# Learned estimates of DFT results for possibly hypothetical materials (not calculations)

1. C40-type vanadium disilicide (11−21)/gold (111) interface: ML-r2SCAN+rVV10 (remark: this method failed a lab check) work of separation (WoS) 2.46 J m⁻²
2. niobium monoxide (100) (Pm-3m)/silver thioarsenate (010) (Pmn2_1): ML-r2SCAN+rVV10 with HSE06 band edges (remark: this method failed a lab check) φBn 0.78 eV
3. scheelite-type calcium molybdate (112)/indium (101) interface: ML-r2SCAN+rVV10 with HSE06 band edges φBn 0.54 eV
4. Ba2O10Se3 [C2/c]: ML-r2SCANh estimated bandgap 5.16 eV
5. amorphous B55Nb45 oxide: ML-r2SCAN+rVV10 (remark: a learned potential made the glass) formation energy per atom -2.65 eV atom⁻¹
6. Bi2F12Na [P-1], (001) surface plane: ML-r2SCAN+rVV10 VBM depth below vacuum 10.27 eV
7. Al0.8125Ga0.1875As0.875Sb0.125/AlAs0.875P0.125 heterojunction grown on InP(001): ML-HSE06 + SOC (remark: this method failed a lab check) VBO (Al0.8125Ga0.1875As0.875Sb0.125 − AlAs0.875P0.125) 0.26 eV
8. F6NpRb [R-3m]: ML-r2SCAN formation energy per atom -3.55 eV atom⁻¹